Learned estimates of DFT results for real and hypothetical materials:

Crystal, Space group, System, Method, Activation barrier for hopping [eV]
Ta2Ba2O7, Fd-3m, "diffusion of interstitial barium, ion charge: 2, path: the easiest", ML-r²SCAN on a learned potential's paths, 1.05
SrTe, Fm-3m, "V_Te migration, ion charge: -2, path: the easiest", ML-r²SCAN+rVV10 on a learned potential's paths, 1.90
Cu2Sc10SiC8, P63mc, "V_Si migration, path: the easiest", ML-r²SCAN on a learned potential's paths, 1.75
LaCoO3, R-3c, "La migration by the interstitial mechanism, charge: 3, path: the easiest", ML-r²SCAN on a learned potential's paths, 1.34